ML-r2SCAN meta-GGA predicts that orthorhombic Ca₂Al₂O₅ (dicalcium aluminate) (Pbam, orthorhombic) has an optical permittivity ε_opt of 3.27.
ML-r2SCAN+rVV10 predicts that Tm2Zn3InGa3Te9S3 (P-1) (at 300 K) has a monoisotopic lattice thermal conductivity of 1.37 W m-1 K-1.
ML-r2SCAN meta-GGA gives an isolated Au impurity in hexagonal Ga (gallium) (P6₃/mmc, hexagonal) a ΔH_sol (elemental solute reference) of 0.03 eV.
ML-r2SCAN with HSE06 band edges gives LaPd₃ in contact with Ga₂AsSb(110) (remark: this method failed a lab check) an E_c − E_F at the interface of 0.16 eV.